Machine-learning estimates, not calculations

Formula  Space group  Case  Method  Remark  Result
wurtzite BeO  -  1NN complex of a single Na interstitial with the Te_O substitutional defect  ML-predicted HSE06  shallow levels aren't counted  transition level above valence band (+3/+2) 0.91 eV
silicon  -  one Fe atom in an interstitial position as a nearest neighbour of the Fe interstitial  ML-predicted HSE06  shallow levels aren't counted  thermodynamic charge transition level (+2/+1) from the valence band 0.39 eV
monoclinic HfO2  -  complex of the N_O substitutional defect and one Mn atom in place of a host Hf atom at nearest-neighbour separation  surrogate HSE06  shallow levels aren't counted  -2/-3 level, VBM-referenced 3.43 eV
α-Al2O3  R-3c  extra, interstitial K atom beside a Cu atom at an interstitial site  estimated HSE06  shallow levels aren't counted  location of ε(+3/+2) above the valence band edge 2.33 eV
bixbyite In2O3  -  1NN complex of Ga at a site normally held by O with the Na-on-In substitution  surrogate HSE06  shallow levels aren't counted  +3/+1 thermodynamic level (from VBM) 1.76 eV
Hf0.5Zr0.5O2 in hafnia's polar orthorhombic form, with Hf and Zr in alternate (001) planes  -  complex of substitutional W on the Hf site and an extra Cu atom between lattice sites at nearest-neighbour separation  surrogate HSE06  shallow levels aren't counted  -3/-4 ionization level above the VBM 5.28 eV
β-Ga2O3  -  nearest-neighbor pair of interstitial copper and a V_O vacancy  ML-estimated HSE06  shallow levels aren't counted  +1/-1 ionization level above the VBM 4.13 eV
C  Fd-3m  P on C's site next to interstitial O  ML-predicted HSE06  shallow levels aren't counted  +1/-1 thermodynamic level (from VBM) 2.57 eV
alpha-quartz SiO2  P3221  complex of substitutional F on the O site and Ca at a site normally held by Si at nearest-neighbour separation  surrogate HSE06  shallow levels aren't counted  position of the 0/-1 level above the VBM 2.09 eV
wurtzite GaN  -  Be-on-Ga substitution next to the Cu-on-Ga substitution  ML-estimated HSE06  shallow levels aren't counted  0/-1 ionization level above the VBM 0.64 eV
β-Si3N4  -  vanadium interstitial complexed with In incorporated on the Si sublattice  ML-estimated HSE  shallow levels aren't counted  ε(−1/−2) − E_v 5.37 eV
zircon (ZrSiO4)  -  Zr vacancy next to Sr substituting for Zr  ML-HSE06  shallow levels aren't counted  transition level for -2/-4 relative to the VBM 2.19 eV
zinc-blende AlAs  F-43m  Ba substituting for Al immediately neighbouring one N atom in place of a host As atom  ML-predicted HSE06  shallow levels aren't counted  0/-1 ionization level above the VBM 0.78 eV
3C-SiC  F-43m  Ge_Si-Zn_C complex  surrogate HSE06  shallow levels aren't counted  transition level above valence band (+1/0) 0.71 eV
sinoite (Si2N2O)  -  complex of sulfur substituting for oxygen and selenium in place of one oxygen atom  surrogate HSE06  shallow levels aren't counted  energy of the 0/-2 transition above the valence band top 6.07 eV
monoclinic ZrO2  -  As_Zr-Re_Zr complex  ML-HSE06  shallow levels aren't counted  position of the +3/+2 level above the VBM 2.72 eV